Estimates, from a fitted model

# ML-estimated bandgap [electron-volts]; ML-estimated melting temperature T_m [K]; ML-estimated enthalpy of formation from the elements [eV/atom]; ML-estimated Debye temperature θ_D [K]; ML-estimated static dielectric constant
CrFe0.92Rh0.08Bi2O6 (R3c): 2.0 1379 -1.64 328 52
Cd0.98Zn0.02S: 2.5 1649 -0.78 218 9
SrLiN: 1.4 1256 -0.60 372 15
SmZnAgSb2: 0.18 1243 -0.58 226 24
Ca3AsSe4I: 2.1 1269 -1.49 211 13
LiAl2CuSe4: 3.1 1330 -1.05 286 7.8
Ru0.94Ir0.06Se2: 0.8 1709 -0.56 391 20
Sn0.81Co0.19O2 (P42/mnm): 3.0 1838 -1.83 535 13